Approximate values from a learned model for materials that may not exist (not first-principles results):

Compound; Space group; Case; Functional; Remark; Result
Al₂O₃ with a VLu overlayer, interfacial oxygen 7 nm⁻²; -; -; ML-r2SCAN; "a learned potential made the glass; this method failed a lab check"; effective work function 3.16 eV
InMgMnS₄; Imma; -; ML-r2SCAN+rVV10; -; formation energy -1.04 eV per atom
amorphous Sb25Ge19Ag4Se52; -; -; ML-r2SCAN with HSE06's shift; "a learned potential made the glass; this method failed a lab check"; predicted Tauc gap 0.97 eV
Al₂BCo₉; P4/mmm; -; ML-r2SCAN; -; plasma frequency 3.99 eV
HfTe₂ in bilayer form; -; -; ML-r2SCAN+rVV10; this method failed a lab check; work of separation 0.310 J/m²
C₈F₉O₅Tl; P2; -; ML-r2SCAN+rVV10; -; electron effective mass 3.8 electron masses
interface between Ag(111) and β-YF3-type YF₃(001); -; -; ML-r2SCAN+rVV10 with HSE06 band edges; -; electron barrier 4.49 eV
As₂Dy₄S₉(112̄); C2/c; from the bulk band edges; ML-HSE06; 4f levels left out; ionization energy 6.13 eV
BaLaO₇Rh₃; Cmm2; -; ML-r2SCAN; -; mean lattice thermal conductivity with one isotope of each element at 300 K by the Boltzmann equation in r2SCAN 5.4 W/(m K)
monolayer PtTe2 on As(01-12); -; -; ML-r2SCAN+rVV10; -; unrelaxed work of separation 0.38 J/m²
Bi₂Se₂Te; R3̄m; pair of Bi_Te and Te_Bi antisite defects, charge: 0; ML-r2SCAN+rVV10; -; energy to exchange two nearby atoms 2.11 eV
Au₃Bi₄La₃; I4̄3d; Zr on the La site; ML-DD-RSH-CAM; further charges may be stable; transition level above valence band (+1/0) 0.66 eV
Si₂Ta₂Ti(310); P4/mbm; -; ML-r2SCAN; -; work function 4.29 eV
Mn₄S₅V; I4/m; -; ML-HSE06; -; predicted band gap 2.60 eV
LaRh4Ga8; I4/mmm; (100) surface; ML-RPBE; -; adsorption energy of H by RPBE -0.18 eV
SrAl2Sb2O7; R32; Pd on Sr's site; ML-r2SCAN with HSE06 band edges; further charges may be stable; transition level above valence band (0/-1) 2.73 eV
interface between In(101) and rock salt-type NaF(001); -; -; ML-r2SCAN+rVV10; this method failed a lab check; work of separation 0.27 J/m²
O₁₈RhSc₆Sr₆Tb(32̄1̄2); R3̄; from the bulk band edges; ML-HSE06; 4f levels left out; ionization energy 5.40 eV
Ir₃RhSi₄Zr₂; P4/mmm; -; ML-r2SCAN; -; predicted band gap 0.00 eV
Cr₂O₂₄PPbPd₃V₃; C2/c; -; ML-r2SCAN+rVV10; -; bulk modulus 41.2 GPa
interface of Ga₀.₉₃₇₅Al₀.₀₆₂₅As with MgSe grown on GaAs(001); -; -; ML-HSE06 with spin–orbit coupling; this method failed a lab check; hole barrier from the first layer into the second 1.78 eV
Li₃NNb(130); Cmcm; -; ML-RPBE; -; adsorption energy of H by RPBE -0.69 eV
AgNd₂O₆Os; P2₁/c; -; ML-r2SCAN; without LO-TO splitting; highest zone-center phonon 688 cm⁻¹
As₂Ga₂O₇Rb₂; P3̄m1; -; ML-r2SCAN; -; electron effective mass 0.99 electron masses